Li2CaHgF6 (R3) by ML-r2SCAN => hole effective mass m_p* 9.4 m_0
monoclinic PbTi3O7(101)/orthorhombic Cu2CdSiSe4(010) by ML-r2SCAN+rVV10 with HSE06 band edges => valence-band edge of PbTi3O7 above that of Cu2CdSiSe4 -1.67 eV
La on amorphous Al2O3 with 7 O/nm² between them by ML-r2SCAN (remark: a learned potential made the glass; this method failed a lab check) => effective work function 3.21 eV
LiScGeS4 (P4_122) by ML-r2SCAN => clamped-ion dielectric permittivity ε(∞) 6.66
amorphous SiO2/HfO2 with an oxide layer of 75% Y and 25% V by ML-r2SCAN (remark: a learned potential made the glass; this method failed a lab check; the HfO2 is largely crystalline) => ΔV_th -0.314 V
Al3Si3Ni14 (I-4m2) by ML-r2SCAN => formation energy from the elements -0.46 eV atom⁻¹
Sr(111)/ReO3(110) stack by ML-r2SCAN+rVV10 (remark: this method failed a lab check) => work of separation W_sep 3.41 J/m^2
Sr3CoSbO7 (Aea2) by ML-r2SCAN+U => CBM effective mass 1.27 m_0
CoSi–AlGaN2(0001) interface by ML-r2SCAN => interface energy 2.00 J/m^2
P63/mmc Re(10-11) on R-3m B6P(0001) by ML-r2SCAN+rVV10 with HSE06 band edges (remark: this method failed a lab check) => electron injection barrier 1.22 eV
Li3In2Ga3Cu2S10 (Fmm2) by ML-r2SCAN => ε_elec from r2SCAN 5.85
monoclinic CuAl(11-2)/tetragonal KN3(112) junction by ML-r2SCAN+rVV10 (remark: this method failed a lab check) => work of separation W_sep 0.66 J/m^2
Na2GdScTe4 (Cmc2_1) by ML-r2SCAN+rVV10 => CBM effective mass 0.96 m_0
(40-1) Ag2ZrSe3 surface (C2/m), from the bulk band edges by ML-r2SCAN+rVV10 => ionization potential 5.59 eV
ScZn12 on Si(110) by ML-r2SCAN => interface energy 0.87 J/m^2
Sr3Li2YO10 (Imm2) by ML-r2SCAN+rVV10 => bulk modulus K 81 GPa
Be3Mn4Ge3O12S (P-43n) by ML-r2SCAN+U => hole effective mass m_p* 15.5 m_0
Zn0.875Mg0.125Se0.6875Te0.3125/Cd0.625Mg0.375S0.6875Se0.3125 heterostructure, pseudomorphic on InP(001) by ML-HSE06 + SOC (remark: this method failed a lab check) => valence-band edge of Zn0.875Mg0.125Se0.6875Te0.3125 above that of Cd0.625Mg0.375S0.6875Se0.3125 0.99 eV
Ca16Sn4Se5S15 (I4) by ML-r2SCAN (remark: without LO-TO splitting) => top zone-centre optical mode 278 1/cm
(102) PrOBr surface (P4/nmm), from the bulk band edges by ML-r2SCAN (remark: 4f levels left out) => ionization potential 6.38 eV
double-layer SiAs2Te4 by ML-r2SCAN+rVV10 (remark: this method failed a lab check) => ideal work of separation 0.341 J/m^2
CsAsO2F2 (Pnma), paired F-on-O and O-on-F antisites, charge: 0 by ML-r2SCAN => formation energy of a close antisite pair 0.48 eV
NbCrN–InGaP2(001) interface by ML-r2SCAN with HSE06 band edges (remark: this method failed a lab check) => electron injection barrier 0.71 eV
Ba9Sr3Ir8O36 (Pcca) by ML-r2SCAN => hole effective mass m_p* 10.1 m_0
CsNdCuSe3 (Cmcm), (130) surface by ML-r2SCAN => E_surf 0.28 J/m^2
TiPdZr (Pnma) by ML-r2SCAN => ħω_p 2.21 eV
a-Al2O3-Y2O3-SiO2 (molar ratio 41:23:36.1) by ML-r2SCAN with HSE06's shift (remark: a learned potential made the glass; this method failed a lab check) => estimated optical gap E_opt from Tauc extrapolation 6.11 eV
GaSb/In0.25Al0.75As on InP(001) by ML-HSE06 + SOC (remark: this method failed a lab check) => conduction-band edge of In0.25Al0.75As above that of GaSb -0.10 eV
a-Se86Ga9Si5 by ML-HSE06 (remark: a learned potential made the glass) => estimated E_g (without band tails) 2.04 eV
Sc2Sb–GaN(0001) interface by ML-r2SCAN with HSE06 band edges (remark: this method failed a lab check) => electron injection barrier 0.44 eV
Ba3FeTiO7 (I4mm) by ML-r2SCAN+U => formation energy from the elements -2.84 eV atom⁻¹
(10-11) Zr9Mn4O3 surface (P6_3/mmc) by ML-r2SCAN => E_surf 1.85 J/m^2